A fitted model's guesses for real and hypothetical materials (not simulated directly):

ML-r2SCAN with HSE06 band edges run on VRh–GaAs(100) interface (remark: this method failed a lab check) finished: n-type Schottky barrier height = 0.62 eV
ML-r2SCAN with HSE06 band edges run on NiSb on GaN(000-1) (remark: this method failed a lab check) finished: n-type Schottky barrier height = 1.17 eV
ML-r2SCAN with HSE06 band edges run on ScRu on InGaP2(110) (remark: this method failed a lab check) finished: n-type Schottky barrier height = 0.72 eV
ML-r2SCAN with HSE06 band edges run on YRh2–Ge(100) interface (remark: this method failed a lab check) finished: n-type Schottky barrier height = 0.37 eV
ML-r2SCAN with HSE06 band edges run on Re3B on c-BN(110) (remark: this method failed a lab check) finished: n-type Schottky barrier height = 3.04 eV
ML-r2SCAN with HSE06 band edges run on ScCo on Si(110) (remark: this method failed a lab check) finished: n-type Schottky barrier height = 0.28 eV
ML-r2SCAN with HSE06 band edges run on Nb3Sn–Ge(110) interface (remark: this method failed a lab check) finished: n-type Schottky barrier height = 0.52 eV
ML-r2SCAN with HSE06 band edges run on Hf5Ge3 on ZnO(0001) (remark: this method failed a lab check) finished: n-type Schottky barrier height = -0.78 eV